Rough figures, taken from calculations and perturbed at random

crystal & symmetry & case & method & remark & result \\
\hline
CSi & #186 & V_Si-mediated B_Si diffusion, 4H, charge state 0, unpaired electrons: 1 & approximate HSE06 & - & migration barrier (within the (0 0 1) plane) 7.19 eV \\
MgO & - & diffusion of interstitial Cr, charge state +3, unpaired electrons: 3 & approximate r²SCAN & 1 of the search's elastic bands or relaxations gave no result, which could hide a lower path; In r2SCAN a form with the displaced host atom further from the guest, or the host further rearranged, lies up to 0.8 eV below the lowest compact form & migration barrier (in all three dimensions) 1.45 eV \\
SZn & #216 & diffusion of interstitial In, zinc-blende, charge state +1 & approximate r²SCAN & - & migration barrier (in all three dimensions) 0.18 eV \\
HfO₂ & #14 & diffusion of interstitial Ti, monoclinic, charge state +2 & approximate r²SCAN & If the spin changes on the way, to 2 unpaired electrons, the barrier in r2SCAN could be as low as 2.66 eV; If the spin changes on the way, to 2 unpaired electrons, the barrier in HSE06 could be as low as 2.61 eV & migration barrier (along [1 0 1]) 2.51 eV \\
AsGa & - & diffusion of interstitial Zn, charge state +2 & approximate HSE06 & - & migration barrier (in all three dimensions) 0.95 eV \\
TiO2 & P42/mnm & Ga migration by the vacancy mechanism, rutile, on Ti's site, paired with a vacancy of Ti, charge -5 & approximate r²SCAN & The guest and the vacancy have formal charges of one sign, so they may repel, and be kept together only by the definition & migration barrier (within the (0 0 1) plane) 1.4 eV \\
Cu & - & V_Cu-mediated Au_Cu diffusion & approximate r²SCAN & - & migration barrier (in all three dimensions) 0.95 eV \\
GaInO₄Zn & #10 & diffusion of interstitial Ca, ordered crystalline, charge state +2 & approximate HSE06 & - & migration barrier (along [0 1 0]) 1.26 eV \\
Si2N2O & Cmc21 & Ru migration by the interstitial mechanism, orthorhombic, charge +1, unpaired electrons: 3 & approximate r²SCAN & - & migration barrier (along [0 0 1]) 0.62 eV \\
Ge & - & diffusion of interstitial O, charge state 0 & approximate r²SCAN & At the highest saddle the closed shell isn't the lowest electronic state & migration barrier (in all three dimensions) 2.14 eV \\
In2O3 & Ia-3 & Cu migration by the interstitial mechanism, bixbyite, charge +1 & approximate r²SCAN & - & migration barrier (in all three dimensions) 0.38 eV \\
BeO & #186 & V_Be-mediated Na_Be diffusion, wurtzite, charge state -3 & approximate r²SCAN & The guest and the vacancy have formal charges of one sign, so they may repel, and be kept together only by the definition & migration barrier (within the (0 0 1) plane) 1.92 eV \\
FOY & #166 & diffusion of interstitial Au, rhombohedral, charge state +1 & approximate r²SCAN & - & migration barrier (within the (0 0 1) plane) 1.5 eV \\
BN & #216 & diffusion of interstitial P, zinc-blende, charge state +1 & approximate HSE06 & At the highest saddle the closed shell isn't the lowest electronic state & migration barrier (in all three dimensions) 3.67 eV \\
AsB & #216 & diffusion of interstitial Ge, zinc-blende, charge state +2 & approximate r²SCAN & In r2SCAN a form with the displaced host atom further from the guest, or the host further rearranged, lies up to 0.7 eV below the lowest compact form & migration barrier (in all three dimensions) 1.73 eV \\
Sc2O3 & Ia-3 & Sn migration by the interstitial mechanism, bixbyite, charge 0 & approximate r²SCAN & - & migration barrier (in all three dimensions) 2.68 eV \\
S₂W & #194 & diffusion of interstitial vanadium, bulk 2H, charge state +2, unpaired electrons: 3 & approximate HSE06 & r2SCAN's barrier changed by -0.15 eV from the smaller supercell to the larger, so it may not be converged in the cell's size & migration barrier (within the (0 0 1) plane) 1.31 eV \\
AlLaO₃ & #167 & diffusion of interstitial As, rhombohedral, charge state -1 & approximate HSE06 & r2SCAN's barrier changed by -0.35 eV from the smaller supercell to the larger, so it may not be converged in the cell's size & migration barrier (in all three dimensions) 0.68 eV \\
TaC & Fm-3m & vanadium migration by the vacancy mechanism, rock-salt, on Ta's site, paired with a vacancy of Ta & approximate r²SCAN & The lowest form has the vacancy as far from the guest as the definition allows, so they may repel, and be kept together only by the definition & migration barrier (in all three dimensions) 4.62 eV \\
La₂O₃ & #164 & diffusion of interstitial B, hexagonal, charge state +3 & approximate r²SCAN & The lowest form's or the saddle's largest moves, in the smaller cell and then in HSE06, add up to over 0.8 Å, so HSE06's value is less sure & migration barrier (within the (0 0 1) plane) 1.31 eV \\
ZnSe & F-43m & Ca migration by the interstitial mechanism, zinc-blende, charge +2 & approximate HSE06 & - & migration barrier (in all three dimensions) 0.75 eV \\
As₂GaIn & #115 & diffusion of interstitial Ag, ordered zinc-blende, charge state +1 & approximate r²SCAN & - & migration barrier (in all three dimensions) 0.45 eV \\
Al₂O₃ & #167 & diffusion of interstitial Sb, corundum, charge state -1 & approximate HSE06 & In r2SCAN a form with the displaced host atom further from the guest, or the host further rearranged, lies up to 0.2 eV below the lowest compact form & migration barrier (in all three dimensions) 0.98 eV \\
SnO2 & P42/mnm & Ti migration by the interstitial mechanism, rutile, charge +3, unpaired electrons: 1 & approximate r²SCAN & At the lowest form or the saddle a carrier is only weakly bound, and spreads over much of the supercell & migration barrier (along [0 0 1]) 0.68 eV \\